Surrogate-model predictions

Calculations on monoclinic CaSc₂Al₆O₁₃ (calcium scandium aluminum oxide) (C2/c, monoclinic) with ML-HSE06 yield an electronic permittivity of 2.9.
Calculations on Sb₂TeS₂(0001) [R3m] with a cubic Ca(111) overlayer with ML-r²SCAN+rVV10 with HSE06 band edges (remark: this method failed a lab check) yield an electron barrier of -0.2 eV.
Calculations on MgTi2Y3 (P4/mmm) with ML-r²SCAN yield a plasma frequency of 2.0 eV.
With ML-r²SCAN+rVV10, we obtain for tetragonal AgAlSe₂(110) covered by tetragonal Sr₂TiO₄(001) (remark: this method failed a lab check) a work of separation of 0.9 J/m².
Calculations on a neutral zirconium-site vacancy in cubic CaZrCu intermetallic (F4̄3m, cubic) (Zr-rich limit) with ML-r²SCAN yield a defect formation energy of 1.1 eV.
With ML-r²SCAN+rVV10, we obtain for the (112) surface of Mg2Ta5O12 (P-1) an ionization energy of 4.0 eV.
With ML-HSE06, we obtain for interstitial Ge in Ga2GeO5 (Cmcm) (remark: further charges may be stable) a transition level above valence band (+1/0) of 4.5 eV.
Calculations on tetragonal SnCuLi₂ intermetallic (P4/mmm, tetragonal) with ML-PBEsol yield a bulk modulus of 56 GPa.
With ML-r²SCAN+rVV10, we obtain for glassy (Al₀.₅₂B₀.₄₈)₂O₃ (remark: a learned potential made the glass) a Young's modulus of 91 GPa.
With ML-r²SCAN, we obtain for orthorhombic SrGa₅Al₇ intermetallic (Imm2, orthorhombic) a bulk modulus of 68 GPa.
With ML-r²SCAN, we obtain for tetragonal Rh₄ZnP₂ (rhodium zinc phosphide) (I4/mmm, tetragonal) an estimated band gap of 0.0 eV.
Calculations on monoclinic InGaTeSe₄ (Cc, monoclinic) (temperature: 300) with ML-r²SCAN yield a mean lattice thermal conductivity with one isotope of each element at 300 K by the Boltzmann equation in r2SCAN of 1.4 W/(m K).